ML-DFT-r2SCAN predicts that Ir1 Pd3 Sn4 Sr2 (#115) has an imaginary permittivity ε″ at 633 nm of 11.2.

ML-DFT-r2SCAN gives Cu1 Mg1 Pd1 Zr1 (#216) an imaginary permittivity ε″ at 633 nm of 11.6.

ML-DFT-r2SCAN gives Al2 Ga4 Mg3 Pd2 (#164) an imaginary permittivity ε″ at 633 nm of 24.8.

ML-DFT-r2SCAN gives Sr4RhGe12 (R3) an imaginary permittivity ε″ at 633 nm of 22.0.

ML-DFT-r2SCAN predicts that In1 Mg1 Pd1 Pt1 (#107) has an imaginary permittivity ε″ at 633 nm of 7.5.

ML-DFT-r2SCAN gives La3Zn7Ge4 (C2/m) an imaginary permittivity ε″ at 633 nm of 28.1.

ML-r2SCAN+rVV10 gives Ge1 Rh3 Sr1 Te7 Y6 (#164) an imaginary permittivity ε″ at 633 nm of 7.2.

ML-DFT-r2SCAN gives Au1 Bi3 Pd6 Rh6 (#6) an imaginary permittivity ε″ at 633 nm of 25.4.

ML-DFT-r2SCAN predicts that O6 Rh1 Sr2 Zr1 (#12) has an imaginary permittivity ε″ at 633 nm of 0.6.

ML-DFT-r2SCAN predicts that Sr2PtGa3 (P63/mmc) has an imaginary permittivity ε″ at 633 nm of 19.5.

ML-DFT-r2SCAN gives Al1 Au5 Ge1 O3 Zr2 (#123) an imaginary permittivity ε″ at 633 nm of 15.3.

ML-r2SCAN+rVV10 gives Lu1 Sb1 Y1 (#139) an imaginary permittivity ε″ at 633 nm of 9.2.

ML-DFT-r2SCAN predicts that Ga3 Ir2 (#11) has an imaginary permittivity ε″ at 633 nm of 16.1.

ML-DFT-r2SCAN predicts that As4 Rh7 Sc3 (#12) has an imaginary permittivity ε″ at 633 nm of 23.3.

ML-DFT-r2SCAN gives In1 La1 Mg1 Ti1 (#216) an imaginary permittivity ε″ at 633 nm of 21.8.

ML-DFT-r2SCAN predicts that Ag5 Li6 (#71) has an imaginary permittivity ε″ at 633 nm of 4.2.

ML-DFT-r2SCAN gives Nb11W5 (Pm-3m) an imaginary permittivity ε″ at 633 nm of 22.6.

ML-DFT-r2SCAN gives Al1 Ga1 Zn3 (#186) an imaginary permittivity ε″ at 633 nm of 20.6.

ML-DFT-r2SCAN gives Ge1 Mn3 (#225) an imaginary permittivity ε″ at 633 nm of 15.3.

ML-DFT-r2SCAN gives Ga2 Ni2 Zr1 (#139) an imaginary permittivity ε″ at 633 nm of 12.1.

ML-r2SCAN+rVV10 gives C1 Nb2 Sb2 Zr2 (#139) an imaginary permittivity ε″ at 633 nm of 18.3.

ML-r2SCAN+rVV10 predicts that P1 Se3 Si2 Y6 (#12) has an imaginary permittivity ε″ at 633 nm of 8.9.

ML-DFT-r2SCAN predicts that Ho1 P2 Ru2 (#139) has an imaginary permittivity ε″ at 633 nm of 14.8.

ML-DFT-r2SCAN predicts that Al15 Pd9 Sc28 Zn8 (#166) has an imaginary permittivity ε″ at 633 nm of 19.6.